Machine-learning estimates, not calculations

α-quartz SiO2, substitutional Al on the Si sublattice paired with a N_i interstitial by ML-predicted HSE06 => binding energy (positive if they attract) (Al_Si(-1) + N_i(0) → Al_Si–N_i(-1)) 0.19 eV
monoclinic ZrO2, Si on the O sublattice and the Mg-on-Zr substitution side by side by ML-HSE06 => charge-conserving binding energy for Mg_Zr(0) + Si_O(+6) → Mg_Zr–Si_O(+6) 2.53 eV
monoclinic HfO2 (space group P21/c), Mo on Hf's site next to interstitial F by surrogate HSE06 => binding energy (attraction positive) for Mo_Hf(+2) + F_i(0) → Mo_Hf–F_i(+2) -0.16 eV
wurtzite ZnO, interstitial Zn as a nearest neighbour of one F atom in place of a host O atom by estimated HSE06 => fixed-charge binding energy for F_O(+1) + Zn_i(+2) + 2 e⁻ → F_O–Zn_i(+1) -0.36 eV
wurtzite GaN, Ge substituting for Ga paired with a Ga_i interstitial by ML-HSE06 => binding energy of the complex formed via Ge_Ga(+1) + Ga_i(+1) → Ge_Ga–Ga_i(+2) -0.23 eV
cubic Y2O3 (space group Ia-3), complex of Ag substituting for Y and Cl in place of one O atom by ML-estimated HSE06 => neutral binding energy 5.34 eV
diamond-cubic Ge (space group Fd-3m), O interstitial paired with the O interstitial at nearest-neighbour distance by ML-estimated HSE06 => binding energy at E_F = the conduction band's bottom 0.6 eV
rutile SnO2 (space group P42/mnm), Mn on Sn's site next to interstitial vanadium (V, which isn't a vacancy) by ML-DFT-HSE06 => binding energy of the complex for Mn_Sn^{1-} + vanadium_i^{1+} → (Mn_Sn-vanadium_i)^{0} (positive = bound) 1.52 eV
crystalline InGaZnO4, with Ga and Zn ordered in rows, Cd_Ga substitution paired with a K interstitial by estimated HSE06 => binding energy associated with Cd_Ga(-1) + K_i(+1) → Cd_Ga–K_i(0) 0.53 eV
cubic BN, Be_i defect and Se substituting for N side by side by ML-HSE06 => binding energy for Se_N(+1) + Be_i(+2) → Se_N–Be_i(+3) -1.54 eV
bulk 2H-MoS2, Nb atom occupying a Mo site beside Nb replacing a Mo atom by ML-predicted HSE06 => E_B (neutral) -0.53 eV
bixbyite In2O3, Cl_O-S_O complex by estimated HSE06 => defect-pair binding energy for Cl_O(+1) + S_O(+4) → Cl_O–S_O(+5) -0.87 eV
zinc-blende SiGe, interstitial N atom paired with one N atom in an interstitial position at nearest-neighbour distance, an ordered alloy by ML-predicted HSE06 => binding energy (positive if they attract) (between neutral defects) 2.3 eV
bixbyite Sc2O3, substitutional N on the O sublattice next to a Be atom at an interstitial site by ML-HSE06 => binding energy (positive if they attract) (N_O(+4) + Be_i(+2) → N_O–Be_i(+6)) -1.6 eV
tungstenite (WS2) (space group P63/mmc), Ti occupying one W site as a nearest neighbour of the B-on-W substitution by ML-HSE06 => binding energy for E_F pinned at the conduction band's bottom -1.88 eV
wurtzite AlN (space group P63mc), Ta on Al's site next to Zn on Al's site by ML-estimated HSE06 => binding energy (positive if they attract) (Ta_Al(0) + Zn_Al(-1) → Ta_Al–Zn_Al(-1)) 0.15 eV
silicon, titanium atom occupying a silicon site paired with interstitial nickel by ML-HSE06 => neutral-state association energy 0.15 eV
ceria (CeO2) (space group Fm-3m), F_O-Co_i complex by ML-predicted HSE06 => binding energy (positive if they attract) (F_O(+1) + Co_i(+2) → F_O–Co_i(+3)) -0.16 eV
ZB InP, Sn at a site normally held by In in the first coordination shell of interstitial Cr by ML-HSE06 => association energy for Sn_In(+1) + Cr_i(0) → Sn_In–Cr_i(+1) 0.12 eV
3C-SiC, substitutional Zn on the C sublattice next to a Li_i interstitial by ML-estimated HSE06 => binding energy (positive if they attract) (Fermi level at the conduction band's bottom) 1.6 eV
β-Si3N4, complex of interstitial Fe and the Zr_Si substitutional defect at nearest-neighbour separation by surrogate HSE06 => binding energy associated with Zr_Si(-1) + Fe_i(0) → Zr_Si–Fe_i(-1) 0.9 eV
HfSiO4 (space group I41/amd), F-on-O substitution directly beside substitutional Ta on the Si site by ML-HSE06 => binding energy evaluated at the valence band's top -0.25 eV
zinc-blende GaP, C_P-V_Ga pair by ML-predicted HSE06 => complex binding energy for total charge -3 -0.58 eV
diamond, F_i interstitial beside a Ti_C substitution by estimated HSE06 => binding energy of the pair in charge state -1 0.89 eV
alpha-Al2O3, Na incorporated on the Al sublattice complexed with a vanadium interstitial defect by ML-estimated DFT-HSE06 => binding energy (positive if they attract) (Na_Al(-2) + vanadium_i(0) → Na_Al–vanadium_i(-2)) 0.48 eV
ZrSiO4 (space group I41/amd), Ti on Si's site next to interstitial Be by ML-estimated HSE06 => binding energy (positive if they attract) (Ti_Si(0) + Be_i(+2) → Ti_Si–Be_i(+2)) 0.26 eV
zinc-blende GaAs, Te_As-Cr_i complex by ML-estimated HSE06 => binding energy with pair and constituents neutral 0.17 eV
rutile GeO2 (space group P42/mnm), Ga on Ge's site next to Sn on Ge's site by ML-predicted HSE06 => binding energy with the Fermi level at the conduction band's bottom -0.03 eV
β-Ga2O3, complex of Sb in place of one Ga atom and Te replacing an O atom by ML-estimated HSE06 => binding energy (attraction positive) for Sb_Ga(+2) + Te_O(+4) → Sb_Ga–Te_O(+6) -2.16 eV